amorphous gallium-arsenic-selenium (22 at.% Ga, 58 at.% As and 20 at.% Se); ML-r2SCAN+rVV10 (remark: a learned potential made the glass); density: 4.87 g/cm³
a-Hf24.5Sr13.2O62.3; ML-r2SCAN+rVV10 (remark: a learned potential made the glass); density: 7.55 g/cm³
a-Hf17.9La11.5Ba8.8O61.8; ML-r2SCAN+rVV10 (remark: a learned potential made the glass); density: 7.22 g/cm³
a-Ti14.4Zr14Nb4.2O67.4; ML-r2SCAN+rVV10 (remark: a learned potential made the glass); density: 4.77 g/cm³
a-Si25B14.7O36.8N23.5; ML-r2SCAN+rVV10 (remark: a learned potential made the glass); density: 2.33 g/cm³
a-Si30.3B6.4Al6O13.8N43.6; ML-r2SCAN+rVV10 (remark: a learned potential made the glass); density: 2.86 g/cm³
a-Al18.9Si11.8Nb5O64.3; ML-r2SCAN+rVV10 (remark: a learned potential made the glass); density: 3.06 g/cm³
a-Al0.58Ge0.16Zr0.14Si0.12O1.35N0.24; ML-r2SCAN+rVV10 (remark: a learned potential made the glass); density: 3.72 g/cm³
amorphous antimony-phosphorus-tellurium (50 at.% Sb, 11 at.% P and 39 at.% Te); ML-r2SCAN+rVV10 (remark: a learned potential made the glass); density: 5.75 g/cm³
a-La24.9Pb18.8O56.2; ML-r2SCAN+rVV10 (remark: a learned potential made the glass); density: 7.05 g/cm³
cobalt-iron-boron metallic glass (49 at.% Co, 30 at.% Fe and 21 at.% B); ML-r²SCAN (remark: a learned potential made the glass); density: 7.95 g/cm³
a-Zr14.3Ti13.3Ta4.9O67.5; ML-r2SCAN+rVV10 (remark: a learned potential made the glass); density: 5.37 g/cm³
amorphous N55Ge33Bi12 oxide; ML-r2SCAN+rVV10 (remark: a learned potential made the glass); density: 4.23 g/cm³
amorphous nickel-boron-phosphorus (24 at.% Ni, 47 at.% B and 29 at.% P); ML-r²SCAN (remark: a learned potential made the glass); density: 4.81 g/cm³
a-Al13.5Hf13.1Y10.8O62.6; ML-r2SCAN+rVV10 (remark: a learned potential made the glass); density: 6.28 g/cm³
a-Zr22.7Si15.8O30.8N30.8; ML-r2SCAN+rVV10 (remark: a learned potential made the glass); density: 4.59 g/cm³